Estimated by a model fitted to DFT

{"compound": "orthorhombic RuB2(100) grown on rhombohedral Sb2TeSe2(0001)", "method": "ML-estimated r2SCAN+rVV10", "remark": "this method failed a lab check: work of separation", "interfacial work of separation [J/m2]": 0.79}
{"compound": "fcc Au(110) grown on orthorhombic Ba2ZnSb2(010)", "method": "ML-estimated r2SCAN+rVV10", "remark": "this method failed a lab check: work of separation", "interfacial work of separation [J/m2]": 1.52}
{"compound": "P4/mmm CoPt(100) on Fm-3m TiN(100)", "method": "ML-estimated r2SCAN+rVV10", "interfacial work of separation [J/m2]": 2.86}
{"compound": "I4/mcm Ba3TiS5(001) on Pm-3m BaZrO3(100)", "method": "ML-estimated r2SCAN+rVV10", "interfacial work of separation [J/m2]": 0.95}
{"compound": "oP10-CrB4(100) grown on hexagonal BaNiO3(10-10)", "method": "ML-estimated r2SCAN+rVV10", "remark": "this method failed a lab check: work of separation", "interfacial work of separation [J/m2]": 2.99}
{"compound": "tetragonal TaP(101) grown on rhombohedral Bi2Te3(0001)", "method": "ML-estimated r2SCAN+rVV10", "remark": "this method failed a lab check: work of separation", "interfacial work of separation [J/m2]": 1.12}
{"compound": "F-43m InSb(100) on Pnma Ca3SiO(100)", "method": "ML-estimated r2SCAN+rVV10", "interfacial work of separation [J/m2]": 1.25}
{"compound": "cubic VH2(110) grown on cubic LaPd3(100)", "method": "ML-estimated r2SCAN+rVV10", "interfacial work of separation [J/m2]": 2.96}
{"compound": "rocksaline MgMoN2(10-10) grown on hexagonal ZnO(11-20)", "method": "ML-estimated r2SCAN+rVV10", "interfacial work of separation [J/m2]": 1.13}
{"compound": "cubic Pd16S7(110) grown on monoclinic Ga4GeO8(20-1)", "method": "ML-estimated r2SCAN+rVV10", "remark": "this method failed a lab check: work of separation", "interfacial work of separation [J/m2]": 0.82}
{"compound": "hexagonal Zn(0001) grown on tetragonal Ir3Si(110)", "method": "ML-estimated r2SCAN+rVV10", "interfacial work of separation [J/m2]": 3.94}
{"compound": "Sr(001) in contact with GeO2(100) (rutile type)", "method": "ML-estimated r2SCAN+rVV10", "remark": "this method failed a lab check: a work of adhesion's change between two substrates", "interfacial work of separation [J/m2]": 2.41}
{"compound": "cubic MgAg(100) grown on cubic Ca3SnO(110)", "method": "ML-estimated r2SCAN+rVV10", "remark": "this method failed a lab check: work of separation", "interfacial work of separation [J/m2]": 1.41}
{"compound": "I41/amd TiO2(101) on Fd-3m Ca2Ta2O7(110)", "method": "ML-estimated r2SCAN+rVV10", "interfacial work of separation [J/m2]": 1.14}
{"compound": "monoclinic TiO(201) grown on cubic TmAu(110)", "method": "ML-estimated r2SCAN+rVV10", "interfacial work of separation [J/m2]": 2.32}
{"compound": "tetragonal Ta5Si3(101) grown on tetragonal Nb5Si3(110)", "method": "ML-estimated r2SCAN+rVV10", "interfacial work of separation [J/m2]": 4.42}